Estimates, from a fitted model

Table. ML-estimated total thermal conductivity [W/(m K)].
CsNbS$_{3}$ | 0.73
Rb$_{3}$B$_{2}$P$_{3}$ | 2.22
SCl6 | 1.16
CeCo4As12 | 5.4
Pb$_{2}$ScO$_{3}$F | 1.56
MgSi$_{0.96}$Ti$_{0.04}$N$_{2}$Yb$_{0.02}$O$_{0.03}$ | 16.3
SiO(SO$_{4}$) | 6.5
NaLaIr$_{2}$O$_{6}$ | 2.93
Cu3NbS3.41Se0.59 | 2.82
CaS4Mo [I41/a] | 2.47
NaLu(WO$_{4}$)$_{2}$ | 2.85
RbAg$_{2}$I$_{3}$ | 0.164
FeCuS | 3.24
ErTiSn$_{0.8}$Ge$_{0.2}$ | 5.5
SiMo$_{5}$W$_{6}$ | 25.4
Mg2Ge0.34Si0.66 | 3.99
dinickel germanide (Ni$_{2}$Ge) | 22.0
NdOSbTe$_{2}$ | 1.13
RbNa$_{5}$Te$_{3}$ | 1.59
MgSiN$_{1.95}$Br$_{0.05}$Yb$_{0.02}$O$_{0.03}$ | 15.0
monoclinic C$_{9}$Na$_{6}$Se$_{3}$W [P2$_{1}$/m, monoclinic] | 2.01
Tl(HF)(BF$_{4}$)$_{2}$F | 1.07
Sr$_{2}$Al$_{4}$In$_{6}$O$_{17}$ | 3.54
Cs$_{0.05}$K$_{0.95}$I | 1.87
TeMg$_{2}$Bi$_{2}$ | 2.06
BaNd$_{2}$Se$_{4}$ | 1.19
CaSnBiS$_{3}$F | 0.84
tetragonal CsAg$_{5}$S$_{3}$ [P4$_{2}$/mnm, tetragonal] | 0.231
Hf$_{3}$Co$_{3}$P$_{4}$ | 6.2
VFeP$_{0.06}$Sb$_{0.94}$ | 11.0
ordered K$_{0.2}$Na$_{1.8}$S | 3.33
ZnNi$_{2}$P | 18.6